Approximate values: calculated results with some random noise added.

For a system consisting of a complex of the hydrogen interstitial and nitrogen replacing oxygen in rhombohedral perovskite lanthanum aluminium oxide (remark: the host may rearrange around N_O–H_i(+2)), the approximate HSE06 hybrid DFT metastable transition level below conduction band (+3/+2) is 4.52 eV.
The approximate HSE06 hybrid DFT result for the metastable transition level below conduction band (+1/0) of a complex of germanium replacing yttrium and germanium replacing yttrium in bixbyite yttrium sesquioxide is about 2.41 eV.
For a complex of an oxygen-site vacancy and silicon replacing gallium in beta-gallium sesquioxide, approximate HSE06 hybrid DFT gives the metastable transition level below conduction band (+2/+1) as about 2.03 eV.
For a complex of substitutional sulfur and substitutional phosphorus in C (carbon) (Fd-3m, no. 227), the metastable transition level below conduction band (+1/0) at the approximate HSE06 hybrid DFT level of theory is about 1.10 eV.
The approximate HSE06 hybrid DFT number for the metastable transition level below conduction band (+1/0) of F on O's site next to Ga on Mg's site in MgO (Fm-3m) is 2.09 eV.
Approximate HSE06 hybrid DFT metastable transition level below conduction band (+4/+3) for a complex of nitrogen replacing oxygen and lanthanum replacing hafnium in ferroelectric orthorhombic hafnium(IV) oxide (remark: La_Hf–N_O(+4) has rearranged away from the named sites; La_Hf–N_O(+4) may not be converged): 5.04 eV.
